# ML estimates for possibly hypothetical materials (not simulated directly)

Task: estimate the ML-r2SCAN+rVV10 result for a hexagonal MoP (101̄1)/rhombohedral Ti₂O₃ (112̄0) junction (remark: this method failed a lab check).
Answer: work of separation W_sep 2.12 J m-2

Task: estimate the ML-r2SCAN+rVV10 result for an orthorhombic AlInN₂ (100) [wurtzite (11-20)]/rhombohedral RbSmS₂ (0001) junction (remark: this method failed a lab check).
Answer: work of separation W_sep 0.30 J m-2